These notes report only estimates from a machine-learned model of what the named methods would give, not calculations or measurements. Some random noise has been added.

Here the minimum segregation energy (interface minus semiconductor interior, at the most favourable site) for the ZrSi₂/Ge (111) heterointerface hosting Te occupying one Ge site (remark: an idealized interface) is given by ML-estimated r2SCAN as -2.2 eV.
Method: ML-estimated r2SCAN; property: dopant segregation energy; structure: the Te_Si substitutional defect at the Hf₀.₆Mg₀.₄O₁.₆/Si (001) interface (remark: an idealized interface; a learned potential made the glass); value: -0.78 eV.
ML-estimated r2SCAN puts the dopant segregation energy (positive if the dopant prefers the semiconductor interior to every interface site) for interstitial C sitting between the LaGe film and the Si (111) surface (remark: an idealized interface) at -2.7 eV.
For the segregation energy (best interface site versus semiconductor bulk, negative values favour pile-up) for Al on a host lattice site sitting between the ScTaO₄ film and the Si (001) surface (remark: an idealized interface; a learned potential made the glass), the ML-estimated r2SCAN value is -0.8 eV.
The best-site segregation energy (interface minus semiconductor interior) that ML-estimated r2SCAN assigns to one Li atom in an interstitial position at the junction of Cu₂As and Si (001) (remark: an idealized interface) is -0.6 eV.
Next is interstitial C where Er₃Si₅ meets Si (110) (remark: an idealized interface), where ML-estimated r2SCAN puts the bulk-to-interface transfer energy (dopant energy at the best interface site minus that in the semiconductor) at -3.6 eV.
Next is the Co_i defect at the Tm₀.₉Zn₀.₁O₁.₄₅/Ge (001) interface (remark: an idealized interface; a learned potential made the glass), where ML-estimated r2SCAN puts the segregation energy per atom (most stable interface position minus a position inside the semiconductor) at -2.9 eV.
Result for C on a host lattice site at the interface of Si (001) with an overlayer of TaSn₂ (remark: an idealized interface), ML-estimated r2SCAN level, interface segregation energy (lowest-energy interface site minus semiconductor bulk site): -0.1 eV.
Entry for an extra B atom between lattice sites at the junction of Au and Si (111) (remark: an idealized interface): ML-estimated r2SCAN interface segregation energy (referenced to the dopant inside the semiconductor, negative if the best interface site attracts it) = -2.1 eV.
